Surrogate-model predictions for known or invented materials.

Task: estimate the ML-r2SCAN meta-GGA result for Ca2Ir4Ga3Ni (P-4m2).
Answer: unscreened plasma energy of free electrons 3.15 eV

Task: estimate the ML-r2SCAN meta-GGA result for SrN5In6 (Cmmm).
Answer: unscreened plasma energy of free electrons 3.11 eV

Task: estimate the ML-r2SCAN meta-GGA result for LaNiC2 (R-3c).
Answer: unscreened plasma energy of free electrons 3.21 eV

Task: estimate the ML-r2SCAN+rVV10 result for Ta2CSb2 (R-3m).
Answer: unscreened plasma energy of free electrons 5.23 eV